# Neural-network predictions for possibly hypothetical materials

With ML-r²SCAN+rVV10, we obtain for amorphous Si81B9Zr6Ca4 oxynitride with 42% N (remark: a learned potential made the glass) a density of 2.77 g/cm³.
With ML-r²SCAN+rVV10, we obtain for scheelite-type CaZnF4(001) on top of cubic indium phosphide (100) (remark: this method failed a lab check) a work of separation of 0.82 J/m².
With ML-r²SCAN+rVV10, we obtain for rhombohedral NaAlS2 (10-14) (space group R-3m, rhombohedral) an ionization energy of 5.65 eV.
Calculations on platinum(001) on top of tantalum hemicarbide (01−11) (anti-CdI2 type) with ML-r²SCAN+rVV10 (remark: this method failed a lab check) yield a work of separation of 5.07 J/m².
With ML-r2SCAN meta-GGA, we obtain for orthorhombic CrFe2Rh5 (space group Pmm2, orthorhombic) a plasma frequency of 3.56 eV.
Calculations on N on O's site in Ho3ReO7 (space group C2221) (in the growth that favours it most) with ML-r²SCAN with HSE06 band edges (remark: further charges may be stable) yield a formation energy with Fermi level in mid gap of 1.36 eV.
Calculations on tetragonal BaNpZr3Os2SnS (111) (space group P4/nmm, tetragonal) with ML-DFT (PBEsol) yield a work function of 3.31 eV.
Calculations on the interchange of one Sr atom and one Ba atom in tetragonal Sr4BaO5 (space group I4, tetragonal) (charge: 0) with ML-r2SCAN meta-GGA yield an energy to exchange two nearby atoms of -0.13 eV.
Calculations on a-BAlOx (B:Al = 63:37) with ML-r²SCAN with HSE06's shift (remark: a learned potential made the glass; this method failed a lab check) yield an estimated Tauc gap of 7.05 eV.
Calculations on tetragonal SrCaTeMoO8 (space group I-4m2, tetragonal) with ML-r2SCAN meta-GGA yield a mean electron mass of 1.04 m_e.
Calculations on Co3Be/a-SiO2 with ML-r2SCAN meta-GGA (remark: a learned potential made the glass) yield a unrelaxed work of separation of 1.33 J/m².
With ML-r2SCAN meta-GGA, we obtain for triclinic Zr4Co2In5 (space group P1, triclinic) an energy of formation of -0.36 eV/atom.
Calculations on chalcopyrite CuBS2 (temperature: 300) with ML-r²SCAN+rVV10 yield a mean lattice thermal conductivity with one isotope of each element at 300 K by the Boltzmann equation in r2SCAN of 12.3 W/(m K).
With ML-r2SCAN meta-GGA, we obtain for tetragonal Pd2PtGe (space group P4/mmm, tetragonal) an estimated band gap of 0.00 eV.
Calculations on a-Ta0.71Si0.18Hf0.11Ox with ML-r²SCAN+rVV10 (remark: a learned potential made the glass) yield a Young's modulus of 88 GPa.
With ML-r2SCAN meta-GGA, we obtain for CrVO4-type TlPO4 (remark: without LO-TO splitting) a top optical phonon of 1128 cm-1.
With ML-r²SCAN+rVV10, we obtain for the neutral Vac_I defect in rhombohedral IAs2Te4 (space group R-3m, rhombohedral) (μ_I at the I-rich limit) a defect formation energy of 0.73 eV.
With ML-r²SCAN+rVV10 with HSE06 band edges, we obtain for 1L arsenene on a PdBi2 electrode (remark: this method failed a lab check) an electron barrier of 0.50 eV.
With ML-r2SCAN meta-GGA, we obtain for monoclinic La6Ru2Mo (space group C2/m, monoclinic) a shear modulus of 14.0 GPa.
Calculations on orthorhombic Zr3Sb2As4O15 (021) (space group Pbcn, orthorhombic) with ML-r2SCAN meta-GGA yield an ionization energy of 5.91 eV.
Calculations on a-Te0.45As0.33Sb0.13Se0.09 with an ML model of a learned potential yield a density of 5.42 g/cm³.
With ML-r2SCAN meta-GGA, we obtain for Zr on C's site in C (space group Fd-3m) (remark: further charges may be stable) a transition level above valence band (+1/0) of 0.79 eV.
With ML-HSE06 hybrid DFT, we obtain for SbNb4F12 (space group I4/mmm) an estimated band gap of 0.86 eV.
Calculations on orthorhombic Ru3PdO8 (space group Immm, orthorhombic) with ML-r2SCAN meta-GGA yield a mean linear thermal expansion at 300 K of 4.7 ppm/K.